# Learned estimates of DFT results for real and hypothetical materials (not calculations)

[ML-r2SCAN] calcium iron arsenide Ca2FeAs2 in Cmc21, #36: hole DOS effective mass = 3.47 m_0
[ML-r2SCAN+U] Mo2TaMgLa4O12 in Pca21, #29: hole DOS effective mass = 6.7 m_0